Machine-learning estimates, not calculations

[ML-r2SCAN+rVV10] MoO2(010) (P2_1/c)/MoC(11-20) (P-6m2) interface: work of separation (WoS) = 2.65 J m⁻²
[ML-r2SCAN+rVV10] Bi2O2Te(101) (I4/mmm)/LuPO4(100) (I4_1/amd) interface: work of separation (WoS) = 0.45 J m⁻²
[ML-r2SCAN+rVV10] TiRe(110) (Pm-3m)/SrBi2O4(100) (C2/m) interface (remark: this method failed a lab check: work of separation): work of separation (WoS) = 1.52 J m⁻²
[ML-r2SCAN+rVV10] Pm-3m SrHg(100) on Fm-3m Li2Te(111) (remark: this method failed a lab check: work of separation): work of separation (WoS) = 0.66 J m⁻²
[ML-r2SCAN+rVV10] Pt2Si3(0001) (P6_3/mmc)/Ba2NF(01-12) (R-3m) interface (remark: this method failed a lab check: work of separation): work of separation (WoS) = 0.91 J m⁻²
[ML-r2SCAN+rVV10] Nb(110) on FeB-structured TiSi(001) (remark: this method has passed no lab check, and failed one on pairs that react): interfacial cleavage energy = 3.69 J m⁻²
[ML-r2SCAN+rVV10] MnPt(101) (P4/mmm)/MgB2(10-11) (P6/mmm) interface: work of separation (WoS) = 3.11 J m⁻²
[ML-r2SCAN+rVV10] TlInTe2(110) (I4/mcm)/Sr2Sn(001) (Pnma) interface: work of separation (WoS) = 1.19 J m⁻²
[ML-r2SCAN+rVV10] P2/c Lu2WO6(101) on R-3c NdAlO3(10-14): work of separation (WoS) = 2.37 J m⁻²
[ML-r2SCAN+rVV10] P-62m TaN(10-11) on Cmcm ZrSi(010): work of separation (WoS) = 3.03 J m⁻²
[ML-r2SCAN+rVV10] Fm-3m Ir(111) on F-43m CdTe(110) (remark: this method failed a lab check: work of separation): work of separation (WoS) = 1.51 J m⁻²
[ML-r2SCAN+rVV10] In(110) (I4/mmm)/C(100) (Fd-3m) interface (remark: this method failed a lab check: work of separation): work of separation (WoS) = 3.29 J m⁻²
[ML-r2SCAN+rVV10] Pm-3m BaMoO3(111) on P63/mcm Ta5N6(0001): work of separation (WoS) = 2.79 J m⁻²
[ML-r2SCAN+rVV10] Ca3BN3(110) (P4/mmm)/Ta2O5(100) (C2/c) interface: work of separation (WoS) = 1.49 J m⁻²
[ML-r2SCAN+rVV10] P63/mmc Mg(10-10) on R-3m SrCeN2(10-14) (remark: this method failed a lab check: work of separation): work of separation (WoS) = 1.09 J m⁻²
[ML-r2SCAN+rVV10] Fm-3m YH2(111) on Fm-3m ZrN(100): work of separation (WoS) = 1.73 J m⁻²